SrSb2O6 (Fddd) was studied in ML-r²SCAN, where its polaron mass for electrons equals 0.6 mₑ.